Rough figures, taken from calculations and perturbed at random

compound; case; theory; remark; fixed-charge binding energy (q = +5) [eV]
monoclinic HfO2; first-neighbour pair formed by the N-on-O substitution and Sn on the Hf sublattice; approximate HSE06; "the host may rearrange around N_O–Sn_Hf(+5); N_O(+5) may not be converged"; 0.05